the β-Ga1.5Al0.5O3–β-In0.5Al0.5GaO3 heterointerface, (−201) orientation, at the in-plane lattice constant of β-Al0.5In0.25Ga1.25O3 was studied in an ML model of a dielectric-dependent hybrid + spin-orbit coupling (remark: this method failed a lab check), where its conduction band lineup (β-Al0.5In0.5GaO3 measured from β-Al0.5Ga1.5O3) equals -0.2 eV.

the CaHfO3–PbZrO3 heterointerface, (001) orientation, at the in-plane lattice constant of PbHfO3 was studied in an ML model of a dielectric-dependent hybrid + spin-orbit coupling (remark: this method failed a lab check), where its conduction band lineup (PbZrO3 measured from CaHfO3) equals -1.9 eV.